Rough figures, taken from calculations and perturbed at random

monoclinic HfO2, S on O's site next to a vacancy of O by approximate HSE06 (remark: S_O–v_O(+6) is lower with its parts further apart; S_O–v_O(+6) has rearranged away from the named sites; S_O–v_O(+6) may not be converged; the host may rearrange around S_O–v_O(+6); a level of S_O–v_O may be missing) → binding energy (attraction positive) for S_O(+4) + v_O(+2) → S_O–v_O(+6) -1.61 eV